Machine-learning estimates for possibly hypothetical materials

ML-DFT (r2SCAN) predicts that RhCrGaGe(0001) (No. 187) has an E_ads(C) from r2SCAN of 2.59 eV. an ML model of the study of adsorption in HSE06+D4 (starting from r2SCAN's structures) gives Sc2FeAl3(01-15) (No. 166) an energy change on oxygen adsorption using the HSE06 hybrid functional with Grimme's D4 dispersion of -2.57 eV. ML-RPBE gives the (102) surface of V4CoRu5 (P4/mmm) a RPBE ΔE_ads(*C) of 1.07 eV. an ML model of the study of adsorption in HSE06 (starting from r2SCAN's structures) gives HfTiMoAu(110) (No. 99) an energy of chlorine adsorption with the Heyd–Scuseria–Ernzerhof (HSE06) functional of -2.52 eV. an ML model of the study of adsorption in HSE06 (starting from r2SCAN's structures) predicts that Mn7C3(001) (No. 62) has an energy of oxygen adsorption with the Heyd–Scuseria–Ernzerhof (HSE06) functional of -1.29 eV. ML-RPBE gives HfGe2H3N6(100) (No. 227) a RPBE ΔE_ads(*H) of -0.65 eV. ML-DFT (r2SCAN) predicts that La2Fe3Al(11-20) (No. 194) has an E_ads(H) from r2SCAN of -0.83 eV. ML-DFT (r2SCAN) predicts that Sc5CrN4(100) (No. 12) has an E_ads(H) from r2SCAN of -1.06 eV. ML-DFT (r2SCAN) gives Y6Rh5Pd(100) (No. 65) an E_ads(F) from r2SCAN of -2.75 eV. ML-DFT (r2SCAN) predicts that Ir4Zn3Ga(110) (No. 229) has an E_ads(H) from r2SCAN of -0.80 eV. ML-DFT (r2SCAN) predicts that Zr3VTe8(110) (No. 12) has an E_ads(H) from r2SCAN of 0.27 eV. ML-RPBE predicts that Sc4Al3Sn4Ir(0001) (No. 164) has a RPBE ΔE_ads(*N) of -0.31 eV. ML-RPBE gives YMgCu10(112) (No. 47) a ΔE_CO* (RPBE) of -0.87 eV. ML-RPBE gives the (11-20) surface of YPdSn (P-62m) a RPBE ΔE_ads(*N) of -0.32 eV. ML-RPBE gives ScHf6ZrGe16(130) (No. 5) a RPBE ΔE_ads(*N) of -0.72 eV. an ML model of the study of adsorption in HSE06+D4 (starting from r2SCAN's structures) predicts that CaAu3Ga8(111) (No. 221) has a HSE06-D4 adsorption energy of CO of -0.58 eV.